Neural-network predictions for materials that may not exist (not first-principles results):

Q: What does ML-r²SCAN give for As and Mo on each other's sites in AsMo4Y8 (F-43m) (charge: 0)?
A: The antisite pair formation energy (nearby sites) is 1.4 eV.